# Surrogate-model predictions for real and hypothetical materials

- Y<sub>2</sub>Ni<sub>3</sub>CuGe<sub>4</sub> (P-4m2): ML-DFT-r2SCAN plasma frequency 5.04 eV
- Ti<sub>2</sub>NiGa (I4/mmm): ML-DFT-r2SCAN plasma frequency 3.31 eV
- Ti3PS3 (I4132): ML-r2SCAN+rVV10 plasma frequency 2.13 eV
- Ca<sub>2</sub>Al<sub>3</sub>Si<sub>2</sub>Ni (R-3m): ML-DFT-r2SCAN plasma frequency 3.58 eV
- LaSnAu<sub>3</sub> (I4/mmm): ML-DFT-r2SCAN plasma frequency 4.36 eV
- Pd<sub>2</sub>Fe<sub>2</sub>Rh<sub>2</sub>InAl (I4/mmm): ML-DFT-r2SCAN plasma frequency 4.85 eV
- BaSrPdPt (I-4): ML-DFT-r2SCAN plasma frequency 1.23 eV
- Y<sub>3</sub>Mg<sub>2</sub>Pd<sub>3</sub>In (Amm2): ML-DFT-r2SCAN plasma frequency 3.62 eV